Surrogate-model predictions

polar orthorhombic hafnium(IV) oxide (Pca2_1), Fe–In complex (FeHf–InHf) by estimated HSE06 hybrid DFT => complex binding energy (positive means attraction) for Fe_Hf^{2-} + In_Hf^{-} -> (Fe_Hf–In_Hf)^{3-} -0.23 eV